Predictions of a model fitted to DFT for possibly hypothetical materials (not calculations).

compound	space group	method	α_dir(589 nm) [per μm]
CaP3(BO3)4	C2	ML-r²SCAN+U shifted to the HSE06 gap	0
bismuth telluride	R3m	ML-r²SCAN+rVV10 shifted to the HSE06 gap	66
intermetallic K4PtSn9	I4mm	ML-r²SCAN shifted to the HSE06 gap	49
MnGe2F6	C2/c	ML-r²SCAN+U+rVV10 shifted to the HSE06 gap	0